ML estimates for known or invented materials (not first-principles results):

tetragonal Ti$_4$CuGe$_4$ (P4$_1$2$_1$2, no. 92) by ML-r2SCAN => bulk modulus B 136 GPa
orthorhombic SrCdHf$_2$O$_6$ (Immm, no. 71) by ML-r2SCAN => average linear thermal expansion coefficient at room temperature 7.5 ppm/°C